Estimated by a model fitted to DFT

Within estimated r2SCAN+rVV10, P21/c Pt5Se4(001) on P213 RuGe(110) (remark: this method failed a lab check: work of separation) is found to have an interface separation energy of 1.62 J m⁻².

Within estimated r2SCAN+rVV10, Pm-3m YAg(100) on I4/mmm Ca4As2O(001) (remark: this method failed a lab check: work of separation) is found to have an interface separation energy of 1.08 J m⁻².

Within estimated r2SCAN+rVV10, P21/c molybdenum dioxide (010) with a P4/nmm indium bismuthide (102) overlayer is found to have an interface separation energy of 0.61 J m⁻².

Within estimated r2SCAN+rVV10, R-3 CaSnO3(01-12) on R-3m NaN3(01-12) is found to have an interface separation energy of 0.65 J m⁻².